Estimated by a model fitted to DFT

Compound	Space group	System	Theory	Result
hexagonal La2O3	P-3m1	lanthanum-site calcium adjacent to a vanadium interstitial	ML-HSE06 hybrid DFT	binding energy of the complex (Fermi energy at the conduction band edge, isolated defects minus complex) 0 eV
monoclinic ZrHfO4	Pc	hafnium-site scandium adjacent to zirconium-site yttrium, alloy in an ordered configuration	ML-predicted HSE06 hybrid DFT	binding energy of the complex (Sc_Hf^+1 + Y_Zr^+1 ⇌ (Sc_Hf–Y_Zr)^+2, isolated defects minus complex) 0.9 eV
monoclinic HfO2	P21/c	La on Hf's site next to interstitial N	ML-predicted HSE06 hybrid DFT	binding energy of the complex (Fermi level at the host's own trapped hole's level, isolated defects minus complex) 0.45 eV
cubic C	Fd-3m	substitutional titanium dopant adjacent to a carbon self-interstitial	surrogate HSE06 hybrid DFT	binding energy of the complex (Ti_C^0 + C_i^0 ⇌ (Ti_C–C_i)^0, isolated defects minus complex) 2.56 eV
beta-Ga2O3	C2/m	Ga on O's site next to interstitial O	ML-estimated HSE06 hybrid DFT	binding energy of the complex (Ga_O^+3 + O_i^0 ⇌ (Ga_O–O_i)^+3, isolated defects minus complex) 2.64 eV
alpha-quartz SiO2	P3221	B on Si's site next to Be on Si's site	ML-HSE06 hybrid DFT	binding energy of the complex (B_Si^-1 + Be_Si^0 ⇌ (B_Si–Be_Si)^-1, isolated defects minus complex) 1.43 eV
rutile TiO2	P42/mnm	titanium-site copper adjacent to titanium-site niobium	ML-HSE06 hybrid DFT	binding energy of the complex (Fermi level at the host's own trapped hole's level, isolated defects minus complex) 0.09 eV
monoclinic ZnGaInO4	P2/m	zinc-site barium adjacent to indium-site hafnium, alloy in an ordered configuration	ML-predicted HSE06 hybrid DFT	binding energy of the complex (Ba_Zn^+1 + Hf_In^+1 ⇌ (Ba_Zn–Hf_In)^+2, isolated defects minus complex) -0.01 eV
CuAu-type GaInAs2	-	indium-site magnesium adjacent to a beryllium interstitial, alloy in an ordered configuration	ML-predicted HSE06 hybrid DFT	binding energy of the complex (neutral pair from neutral constituents, isolated defects minus complex) 1.42 eV
3C-SiC	-	carbon-site scandium adjacent to silicon on the carbon site	estimated HSE06 hybrid DFT	binding energy of the complex (Sc_C^0 + Si_C^0 ⇌ (Sc_C–Si_C)^0, isolated defects minus complex) 0.44 eV
zinc-blende SiGe	F-43m	Mg on Ge's site next to interstitial H, an ordered alloy	surrogate HSE06 hybrid DFT	binding energy of the complex (Mg_Ge^0 + H_i^+1 ⇌ (Mg_Ge–H_i)^+1, isolated defects minus complex) 1.05 eV
monoclinic ZrO2	-	zirconium-site carbon adjacent to a vanadium interstitial	ML-predicted HSE06 hybrid DFT	binding energy of the complex (neutral pair from neutral constituents, isolated defects minus complex) 2.44 eV
cubic Cu2O	Pn-3m	oxygen-site chlorine adjacent to copper-site strontium	ML-HSE06 hybrid DFT	binding energy of the complex (Cl_O^-1 + Sr_Cu^+1 ⇌ (Cl_O–Sr_Cu)^0, isolated defects minus complex) 0.84 eV
molybdenite (MoS2)	P63/mmc	chlorine interstitial adjacent to a hydrogen interstitial	ML-HSE06 hybrid DFT	binding energy of the complex (Cl_i^+1 + H_i^+1 ⇌ (Cl_i–H_i)^+2, isolated defects minus complex) 0 eV
zinc-blende GaAs	F-43m	Si on Ga's site next to interstitial Li	ML-HSE06 hybrid DFT	binding energy of the complex (Fermi energy at mid-gap, isolated defects minus complex) -0.38 eV
rutile SnO2	P42/mnm	tin-site calcium adjacent to tin-site nickel	estimated HSE06 hybrid DFT	binding energy of the complex (neutral pair from neutral constituents, isolated defects minus complex) 1.15 eV